These notes report only estimates from a machine-learned model of what the named methods would give, not calculations or measurements. Some random noise has been added.

When a vacancy whose nearest neighbours include two Ge in diamond cubic Si (Fd-3m) with a single zinc interstitial attached (remark: all defects neutral) is treated with ML-HSE06, the interstitial trapping energy is 5.35 eV.
For W(110) bonded to Ta₂C(011̄1) (anti-CdI2 structure) with boron impurities at 5.7e14 cm⁻² in between (remark: this method has passed no lab check, and failed one on pairs that react), the relaxed separation work expected from ML-r2SCAN+rVV10 is about 5.1 J m⁻².
Within ML-r2SCAN, the relaxed interfacial work of separation for Pd(111) bonded to WO₃(010) (monoclinic tungsten trioxide structure) with 0.59 ML of zirconium in between (remark: not checked against measurements) comes to 2.75 J m⁻².
In the ML-r2SCAN description of the gold interstitial where CuSe₂ meets Si(001) (remark: an idealized interface), the segregation energy (best interface site versus semiconductor bulk, negative values favour pile-up) is about -2.0 eV.
The interstitial-to-cluster binding energy obtained with ML-HSE06 for interstitial copper attached to the Ga3V complex in diamond-cubic Ge (Fd-3m) (remark: all defects neutral) is about 2.72 eV.
For Sc-terminated ScB₂(0001) (aluminium diboride structure) coated with Bi(0001), with silicon impurities at 5.4e14 cm⁻² at the boundary (remark: not checked against measurements), the work of separation after relaxation expected from ML-r2SCAN is 0.8 J m⁻².
Method: ML-r2SCAN; property: segregation energy (minimum dopant energy over interface sites minus its energy within the semiconductor); structure: an interface between YCu₂ and Si(111) containing a single zinc interstitial (remark: an idealized interface); value: -2.70 eV.
Going by ML-HSE06, the E_bind (neutral pair from neutral constituents, energy cost of separating the pair) for a Ba–Ru defect pair (Ba(Si)–Ru(Ge)) in zinc-blende SiGe (F-43m, no. 216, ordered alloy phase) should be 1.6 eV.
ML-r2SCAN segregation energy (minimum dopant energy over interface sites minus its energy within the semiconductor) for interstitial gold at an interface site in the Os (hcp)/Ge(001) stack (remark: an idealized interface): -2.1 eV.
For reference, the ML-r2SCAN work of adhesion (energy per area to part the interface into relaxed surfaces, leaving the impurity where the energy is lower) for the Re(0001)/Mo₂N(001) (anti-anatase structure) interface with boron impurities at 1.4e15 cm⁻² (remark: not checked against measurements) is about 3.6 J m⁻².
